Predictions of a model fitted to DFT for possibly hypothetical materials (not simulated directly).

Q: What does ML-r²SCAN give for CuHF3 (012) (space group P21/c) (from the bulk band edges)?
A: The IP is 8.14 eV.